Estimates, from a fitted model

For each compound: ML-estimated θ_D [K]; ML-estimated atomic volume Ω [Å^3]; ML-estimated bulk modulus [GPa]
TlBaPS4 is 186 26.9 24.6
La3Ni2C0.2B1.8N2.9 is 327 14.40 136
Pt2B3 is 347 10.11 267
Cu2Sr is 222 21.4 48.9
ordered Sn0.5Si0.5O2 is 571 11.61 133
CeScBi3Pd3 is 184 22.9 84
Fe3NdKP3S11 is 269 21.9 35.5
SrAg1.1Ge2.9 [I4/mmm] is 266 21.5 65
Cu3CaSi4S12 is 309 20.6 47.0
Pd7Sc4As6 is 263 16.57 121
Fe0.6Nb0.4 is 433 13.62 216
Ni3LaGe is 273 16.04 110
CuV8 is 411 13.63 164
RhAl5Eu is 385 18.63 89
Ni2EuN2 is 338 12.12 121
In4S3 is 225 25.3 34.1